* ScCu on GaSb(110): ML-r²SCAN with HSE06 band edges (remark: this method failed a lab check) electron barrier height 0.2 eV
* Ag3In on c-BN(001): ML-r²SCAN with HSE06 band edges (remark: this method failed a lab check) electron barrier height 3.2 eV
* BP (001) covered by Nb3Os: ML-r²SCAN with HSE06 band edges (remark: this method failed a lab check) electron barrier height 1.0 eV
* Zr3Cu4Si2 on InGaP2(001): ML-r²SCAN with HSE06 band edges (remark: this method failed a lab check) electron barrier height 0.7 eV
* Si (110) covered by YCu5, with Y segregated at the interface: ML-r²SCAN with HSE06 band edges (remark: this method failed a lab check) electron barrier height 0.4 eV
* Er3Si5 on 4H-SiC(0001): ML-r²SCAN with HSE06 band edges (remark: this method failed a lab check; 4f levels left out) electron barrier height 1.3 eV
* CdS (0001) covered by YGa: ML-r²SCAN with HSE06 band edges (remark: this method failed a lab check) electron barrier height -0.5 eV
* InAlAs2 (001) covered by LaIr2: ML-r²SCAN with HSE06 band edges (remark: this method failed a lab check) electron barrier height 0.3 eV
* InGaAs2 (001) covered by CoAl: ML-r²SCAN with HSE06 band edges (remark: this method failed a lab check) electron barrier height -0.1 eV
* SiGe (100) covered by ScSn2: ML-r²SCAN with HSE06 band edges (remark: this method failed a lab check) electron barrier height 0.3 eV
* Ge (111) covered by RhSn: ML-r²SCAN with HSE06 band edges (remark: this method failed a lab check) electron barrier height 0.7 eV
* CoSn2 on Si(111): ML-r²SCAN with HSE06 band edges (remark: this method failed a lab check) electron barrier height 0.6 eV